## monolayer MoSe2 in contact with Cu(110)
ML-r2SCAN+rVV10 with HSE06 band edges results
remark: this method failed a lab check
electron barrier: 0.6 eV

## film of tetragonal PbTiO3(100) on tetragonal Zr3GeO8(001)
ML-r2SCAN+rVV10 with HSE06 band edges results
valence offset (film less substrate): 1.8 eV

## GeNbSb (P4/nmm), Sb_Ge + Ge_Sb antisite pair, charge: 0
ML-r2SCAN meta-GGA results
energy to exchange two nearby atoms: 1.2 eV

## Ba8Co2CuFeN4P4 (P1), (001) facet
ML-r2SCAN meta-GGA results
ionization energy: 1.6 eV

## amorphous Zn83As17 alloy
ML-r2SCAN+rVV10 results
remark: a learned potential made the glass
formation energy: 0.0 eV/atom

## monolayer TiS3 on Hf(0001)
ML-r2SCAN+rVV10 with HSE06 band edges results
remark: this method failed a lab check
electron barrier: 0.0 eV

## amorphous SiO2/HfO2 with a mixed-oxide dipole layer (75% Ge, 25% Eu)
ML-r2SCAN meta-GGA results
remark: a learned potential made the glass; this method failed a lab check; the HfO2 is largely crystalline
threshold shift: -0.18 V

## a-Sc2O3-BaO (molar ratio 77:23)
ML-r2SCAN with HSE06's shift results
remark: a learned potential made the glass; this method failed a lab check
predicted Tauc gap: 5.3 eV

## TlNpO3 (P4/mbm)
ML-r2SCAN meta-GGA results
shear modulus: 41 GPa

## PaPt2Sn (Pbcm), (011) facet
ML-DFT (PBEsol) results
work function: 4.0 eV

## CaMoN2O (P1)
ML-r2SCAN meta-GGA results
remark: without LO-TO splitting
highest zone-center phonon frequency: 997 cm-1

## Ga2TiO5 (Pnma), Zn on Ga's site
an ML model of the study of a defect (r2SCAN, against HSE06's band edges, with one trapped carrier's self-interaction removed) results
remark: further charges may be stable
defect's formation energy in mid-gap, under the growth that favours it: 1.0 eV

## amorphous Ge17Se57S26
ML-r2SCAN+rVV10 results
remark: a learned potential made the glass
density: 3.6 g/cm³

## ScRh on β-Ga2O3(100)
ML-r2SCAN with HSE06 band edges results
remark: this method failed a lab check
electron barrier: 0.1 eV

## TlInFe2Cu2Ag2O8 (C2)
ML-HSE06 hybrid DFT results
predicted band gap: 2.0 eV

## Zn(PO3)2·6H2O (P21/c)
ML-r2SCAN+rVV10 results
mean electron effective mass: 0.5 m_e

## P-421m AgYTe2(101) on C2/c ZnSiO3(100)
ML-r2SCAN+rVV10 results
remark: this method failed a lab check
work of separation: 1.1 J/m²

## Al3Cr4Os2Rh6Sn (Fm-3m)
ML-r2SCAN meta-GGA results
bulk modulus: 218 GPa

## Co4Ni3Ti2 (C2/m)
ML-r2SCAN meta-GGA results
plasma frequency: 3.1 eV

## BCuSe2 (I-42d), Ag replacing Cu, at the chemical potential limit most favorable to the defect
ML-r2SCAN with HSE06 band edges results
remark: further charges may be stable
formation energy with Fermi level in mid gap: 0.3 eV

## P42/mnm ZnF2(100) on P63/mmc BaAgSb(0001)
ML-r2SCAN+rVV10 with HSE06 band edges results
valence offset (film less substrate): -5.7 eV

## Cs2GdLaS4 (P-3m1)
ML-HSE06 hybrid DFT results
predicted band gap: 3.2 eV

## CLaLuN2O2 (P3m1)
ML-HSE06 hybrid DFT results
electronic permittivity: 3.7

## crystalline Nb3ZrN4 on amorphous ZrO2 with 7 O/nm² between them
ML-r2SCAN meta-GGA results
remark: a learned potential made the glass; this method failed a lab check
effective work function: 4.7 eV